Please note that all values here are machine-learned estimates of the indicated method's results, not actual calculations or measurements. Some random noise has been added.

The work of separation after relaxation obtained with ML-predicted r2SCAN+rVV10 for an overlayer of TiN(001) on fluorite-structured CaF₂(110) with nitrogen impurities at 4.8e14 cm⁻² at the buried interface (remark: this method failed a lab check: a work of adhesion's change between two substrates) is 0.75 J m-2.
The ML-predicted DFT-r2SCAN result for the work of separation (relaxed separated slabs minus the joined interface, per unit area, with the impurity on its preferred side) of the interface between TiN(001) and ilmenite-structured ZnTiO₃(10-14) containing 1.1e15 atoms/cm² of nitrogen (remark: not checked against measurements) is about 0.13 J m-2.
Note on the Na(110)/TiSi₂(001) (C54 type) stack with 9.2e14 atoms/cm² of fluorine between the layers (remark: this method has passed no lab check, and failed one on pairs that react): relaxed adhesion energy (work per area to split the interface, minimized over which surface keeps the impurity) with ML-predicted r2SCAN+rVV10 is 0.8 J m-2.
If ML-predicted DFT-r2SCAN is used for Cu(111) bonded to Fe2P-structured Pd₂Si(0001) with a sheet density of 4.2e14 oxygen atoms per cm² in between (remark: not checked against measurements), the resulting work of separation (relaxed separated slabs minus the joined interface, per unit area, with the impurity on its preferred side) is 1.68 J m-2.
If you need the interfacial work of separation for Ag(111) in contact with W-terminated tungsten carbide-structured WC(0001) across an interface containing a sheet density of 1.4e15 oxygen atoms per cm² (remark: this method has passed no lab check, and failed one on pairs that react), ML-predicted r2SCAN+rVV10 gives about 0.7 J m-2.
The value we adopt for the ML-predicted DFT-r2SCAN relaxed separation energy per unit area of MnP-structured PtSi(111) covered first with 1/3 ML of sulfur and then with TiN(001) (remark: not checked against measurements) is about 0.8 J m-2.
When Nb(110) bonded to fluorite-structured CaF₂(111) with 11.0 atoms/nm² of boron in between (remark: not checked against measurements) is treated with ML-predicted DFT-r2SCAN, the interfacial work of separation is 0.42 J m-2.
The work of separation (relaxed separated slabs minus the joined interface, per unit area, with the impurity on its preferred side) that ML-predicted r2SCAN+rVV10 assigns to a film of Al₃Sc(111) on FeB-structured HfSi(210) with silicon at a dose of 6.6e14 cm^-2 at the interface (remark: this method has passed no lab check, and failed one on pairs that react) is about 2.11 J m-2.
For the Tl(0001)/rock salt-structured TiC(001) stack with a sheet density of 6.0e14 hydrogen atoms per cm² between the layers (remark: this method has passed no lab check, and failed one on pairs that react), we find the ML-predicted r2SCAN+rVV10 relaxed adhesion energy (work per area to split the interface, minimized over which surface keeps the impurity) to be 0.8 J m-2.
